Machine-learning estimates, not calculations

According to ML-estimated r2SCAN+rVV10, tetragonal V$_{3}$B$_{2}$ (201) grown on orthorhombic VB (001) has a work of separation of 5.3 J/m².
According to ML-estimated r2SCAN+rVV10, Pmmn TaNi3(010) on Pm-3n Nb3Sn(110) has a work of separation of 5.3 J/m².
At the ML-estimated r2SCAN+rVV10 level, R-3m BaGeF6(01-12) on R-3c ZnCO3(10-14) shows a work of separation of 0.7 J/m².
At the ML-estimated r2SCAN+rVV10 level, Im-3m Ta(110) on Ama2 Sr2SnS4(010) (remark: this method failed a lab check: work of separation) shows a work of separation of 1.9 J/m².
At the ML-estimated r2SCAN+rVV10 level, Cmcm YSi(111) on I4/mmm Rb2CaH4(001) (remark: this method failed a lab check: work of separation) shows a work of separation of 0.5 J/m².
At the ML-estimated r2SCAN+rVV10 level, I4/mmm TaNi2(001) on Fm-3m Pt(110) shows a work of separation of 5 J/m².
At the ML-estimated r2SCAN+rVV10 level, R-3m RbTmS2(0001) on F-43m AlAs(110) shows a work of separation of 0.2 J/m².
According to ML-estimated r2SCAN+rVV10, α-Ta (110) grown on SiO$_{2}$ (101) [I$\bar{4}$2d] (remark: this method failed a lab check: work of separation) has a work of separation of 2.7 J/m².
At the ML-estimated r2SCAN+rVV10 level, tetragonal Ir$_{3}$Si (001) grown on α-W (110) shows a work of separation of 6.7 J/m².
At the ML-estimated r2SCAN+rVV10 level, Pm-3m LaAlO3(110) on R-3c Ga2O3(01-12) shows a work of separation of 1.4 J/m².
At the ML-estimated r2SCAN+rVV10 level, orthorhombic BaAg$_{2}$ (011) grown on tetragonal TaO$_{2}$ (101) shows a work of separation of 1 J/m².
At the ML-estimated r2SCAN+rVV10 level, orthorhombic Zr$_{3}$AlN (010) grown on half-Heusler ThNiSn (110) (remark: this method failed a lab check: work of separation) shows a work of separation of 3.3 J/m².
At the ML-estimated r2SCAN+rVV10 level, orthorhombic CaAg (001) grown on mullite-type Bi$_{2}$Al$_{4}$O$_{9}$ (010) (remark: this method failed a lab check: work of separation) shows a work of separation of 1 J/m².
According to ML-estimated r2SCAN+rVV10, trigonal Sb$_{2}$Te (0001) grown on rhombohedral RbLaO$_{2}$ (0001) (remark: this method failed a lab check: work of separation) has a work of separation of 0.3 J/m².
According to ML-estimated r2SCAN+rVV10, β-SiB$_{3}$ (100) grown on cubic GaSb (110) has a work of separation of 2.2 J/m².
At the ML-estimated r2SCAN+rVV10 level, monoclinic Pd$_{7}$Se$_{2}$ (10$\bar{1}$) grown on t-HfO$_{2}$ (100) (remark: this method failed a lab check: work of separation) shows a work of separation of 1.2 J/m².
According to ML-estimated r2SCAN+rVV10, bcc Cr (100) grown on cubic AlAs (110) (remark: this method failed a lab check: work of separation) has a work of separation of 2 J/m².
At the ML-estimated r2SCAN+rVV10 level, L21 Co$_{2}$FeSi (111) grown on ε-GaSe (0001) (remark: this method failed a lab check: work of separation) shows a work of separation of 1.1 J/m².
At the ML-estimated r2SCAN+rVV10 level, body-centered cubic Li (110) grown on tetragonal LuPO$_{4}$ (100) (remark: this method failed a lab check: work of separation) shows a work of separation of 1 J/m².
At the ML-estimated r2SCAN+rVV10 level, AgMg (110) bonded to CoO-terminated PtCoO$_{2}$ (01$\bar{1}$1) (delafossite structure) (remark: this method has passed no lab check, and failed one on pairs that react) shows a work of separation of 2.3 J/m².
At the ML-estimated r2SCAN+rVV10 level, face-centered cubic Au (100) grown on cubic Nb$_{3}$Al$_{2}$C (100) shows a work of separation of 3.3 J/m².
At the ML-estimated r2SCAN+rVV10 level, trigonal Ta$_{2}$C (01$\bar{1}$1) grown on hexagonal Cr$_{2}$AlC (0001) shows a work of separation of 4.8 J/m².
According to ML-estimated r2SCAN+rVV10, Li(110) on MgF2(110) (rutile structure) (remark: this method failed a lab check: a work of adhesion's change between two substrates) has a work of separation of 0.8 J/m².
According to ML-estimated r2SCAN+rVV10, bcc Cs (100) grown on tetragonal TaMoN (001) has a work of separation of 0.6 J/m².
According to ML-estimated r2SCAN+rVV10, tetragonal TiAl (101) grown on rhombohedral LaAlO$_{3}$ (11$\bar{2}$0) (remark: this method failed a lab check: work of separation) has a work of separation of 1.8 J/m².
According to ML-estimated r2SCAN+rVV10, Pt(001) on Mo2N(100) (anti-anatase structure) (remark: this method has passed no lab check, and failed one on pairs that react) has a work of separation of 4.3 J/m².
According to ML-estimated r2SCAN+rVV10, Pm-3m TiRu(100) on Pnma Ir3Si4(100) has a work of separation of 5.2 J/m².
According to ML-estimated r2SCAN+rVV10, Pm-3m TmAu(110) on F-43m BN(100) (remark: this method failed a lab check: work of separation) has a work of separation of 2.6 J/m².
At the ML-estimated r2SCAN+rVV10 level, CsCl-type HoRh (111) grown on β-Li$_{3}$Sb (111) (remark: this method failed a lab check: work of separation) shows a work of separation of 1.9 J/m².
According to ML-estimated r2SCAN+rVV10, tetragonal Sr$_{4}$P$_{2}$O (101) grown on rutile-type CoF$_{2}$ (100) has a work of separation of 1.3 J/m².
At the ML-estimated r2SCAN+rVV10 level, rhombohedral AlF$_{3}$ (10$\bar{1}$1) grown on cubic AlSb (111)B shows a work of separation of 0.4 J/m².
At the ML-estimated r2SCAN+rVV10 level, Cmc21 Ag2GeS3(100) on P21/m V2O5(001) shows a work of separation of 0.2 J/m².